Within ML-r²SCAN+rVV10, amorphous Hf32Ti26Nb25La17 oxide (remark: a learned potential made the glass) is found to have a formation energy of -3.43 eV/atom.

Within ML-r²SCAN+rVV10, amorphous Hf0.1Ag0.06Se0.84 (remark: a learned potential made the glass) is found to have a formation energy of -0.20 eV/atom.

amorphous Hf0.63Si0.33Al0.04O1.98 was studied in ML-r²SCAN+rVV10 (remark: a learned potential made the glass), where its formation energy equals -3.42 eV/atom.

amorphous Hf0.77Si0.16Al0.07O1.96 was studied in ML-r²SCAN+rVV10 (remark: a learned potential made the glass), where its formation energy equals -3.57 eV/atom.

Within ML-r²SCAN+rVV10, amorphous Sb47Ti15Se30Te8 (remark: a learned potential made the glass) is found to have a formation energy of -0.28 eV/atom.

Within ML-r²SCAN+rVV10, amorphous silicon zirconium oxynitride (Zr/(Si+Zr) = 0.16, N/(N+O) = 0.54) (remark: a learned potential made the glass) is found to have a formation energy of -1.95 eV/atom.

Within ML-r²SCAN+rVV10, amorphous Ga0.5Zn0.25Sn0.25O1.5 (remark: a learned potential made the glass) is found to have a formation energy of -1.84 eV/atom.

Within ML-r²SCAN+rVV10, amorphous Nb56Ta44 oxide (remark: a learned potential made the glass) is found to have a formation energy of -2.92 eV/atom.